# Surrogate-model predictions for known or invented materials

Zn<sub>2</sub>Zr in P6<sub>3</sub>/mmc | ML-GGA-PBEsol | phonon-limited resistivity at 300 K: 50 μΩ cm
ordered Sc<sub>0.25</sub>Ga<sub>0.75</sub>N in Cm, O on the Ga site (OGa), in the growth that favours it most | ML-r2SCAN with HSE06 band edges (remark: further charges may be stable) | formation energy with Fermi level in mid gap: 6.64 eV
gold(111) on strontium orthotitanate (001) | ML-r2SCAN+rVV10 with HSE06 band edges | electron barrier: 2.09 eV
strontium monosilicide–indium arsenide (001) interface | ML-r2SCAN with HSE06 band edges (remark: this method failed a lab check) | electron barrier: -0.70 eV
Nb<sub>6</sub>Rh<sub>5</sub> in I4/mmm | ML-r²SCAN | shear modulus: 75 GPa
ScNi–AlGaN<sub>2</sub>(000-1) interface | ML-r2SCAN with HSE06 band edges (remark: this method failed a lab check) | electron barrier: 1.13 eV
rhenium in P6<sub>3</sub>/mmc, single sulfur impurity atom | ML-r²SCAN | heat of solution from its element: 1.93 eV
Nd<sub>2</sub>Ni<sub>2</sub>O<sub>4</sub>(SeO<sub>3</sub>)<sub>4</sub>·H<sub>2</sub>O in C2/c | ML-r²SCAN | electron effective mass: 5.2 electron masses
GeP<sub>4</sub>Sr<sub>3</sub> in Pnma | ML-r2SCAN+rVV10 | hole mass: 0.66 m_e
Li<sub>24</sub>Mg<sub>7</sub>Pt<sub>16</sub>Sc in R3, one magnesium and one platinum atom with their lattice sites swapped, charge: 0 | ML-r²SCAN | energy to exchange two nearby atoms: 0.77 eV
GeNi<sub>4</sub>O<sub>8</sub>Ti in P-1 | ML-r²SCAN | mean lattice thermal conductivity with one isotope of each element at 300 K by the Boltzmann equation in r2SCAN: 12.9 W/(m K)
O<sub>12</sub>Sc<sub>6</sub>Sn (0001) surface in P-3m1 | ML-r²SCAN | work function: 6.72 eV
cubic iridium(110)/monoclinic lanthanum tantalate (100) | ML-r2SCAN+rVV10 (remark: this method failed a lab check) | work of separation: 1.73 J/m²
La<sub>7</sub>Rh<sub>3</sub> in C2/m | ML-r2SCAN, quasi-harmonic to first order | mean linear thermal expansion at 300 K by r2SCAN: 10.4 10⁻⁶/K
CaIrGaSn in C2/m | ML-HSE06 | predicted band gap: 0.00 eV
orthorhombic palladium tetrafluoride (010) on a rhombohedral nickel bromide (0001) substrate, fit 2 | ML-r2SCAN+rVV10 with HSE06 band edges | valence offset (film less substrate): -1.46 eV
cubic hafnium oxide (111) on a tetragonal SrAu<sub>2</sub>O<sub>4</sub>(110) substrate | ML-r2SCAN+rVV10 with HSE06 band edges | valence offset (film less substrate): -0.61 eV
Ba3B19O7 in Pmn21, (230) surface | ML-r²SCAN | surface energy: 1.58 J/m²
fergusonite terbium tantalate, W on the Ta site (WTa) | ML-HSE06 (remark: further charges may be stable; 4f levels left out) | transition level above valence band (+1/0): 3.80 eV
Pm3BiTe4 in P-3m1, (10-10) surface | ML-r²SCAN | work function: 4.08 eV
TbCoSb in Pnma | ML-r²SCAN | bulk modulus: 89 GPa
AlLi<sub>4</sub>NbO<sub>6</sub> in C2, at 300 K | ML-r²SCAN | isotopically pure lattice thermal conductivity: 3.7 W/(m K)
BaSr2CaCe4O12 in P21/m | ML-HSE06 | electronic permittivity: 4.18
BiF<sub>3</sub>Ge<sub>2</sub>La<sub>6</sub> in Pm | ML-r2SCAN+rVV10 | plasma frequency: 1.73 eV
Ba<sub>2</sub>O<sub>4</sub>W (013) surface in Pnma | ML-r²SCAN | ionization energy: 2.45 eV
trimolybdenum silicide–β-Ga<sub>2</sub>O<sub>3</sub>(100) interface | ML-r2SCAN with HSE06 band edges (remark: this method failed a lab check) | electron barrier: 0.36 eV
TbTi2BiClO6F in C2/m, no. 12, (1 3 3) surface, from the bulk band edges | ML-r²SCAN (remark: 4f levels left out) | ionization energy: 7.40 eV
Ti2ZnBi in P4/mmm, (112) surface | ML-r²SCAN | adsorption energy of H by r2SCAN: -0.98 eV
amorphous Si47Hf38Y15 oxynitride with 47% N | ML-r2SCAN with HSE06's shift (remark: a learned potential made the glass; this method failed a lab check) | predicted Tauc gap: 3.95 eV
Hf<sub>4</sub>Nb<sub>2</sub>O<sub>13</sub> in P-3 | ML-GW (G0W0 from r2SCAN) | predicted band gap: 4.82 eV
yttrium niobate in C2/m, Co on the Y site (CoY) | an ML model of the study of a defect (r2SCAN, against HSE06's band edges) (remark: further charges may be stable) | defect's formation energy in mid-gap, under the growth that favours it: 1.40 eV
lead hafnate/BaHf<sub>0.75</sub>Ge<sub>0.25</sub>O<sub>3</sub>, (001) orientation, at the in-plane lattice constant of LaScO<sub>3</sub> | an ML model of a dielectric-dependent hybrid + spin-orbit coupling (remark: this method failed a lab check) | hole barrier from the first layer into the second: 1.14 eV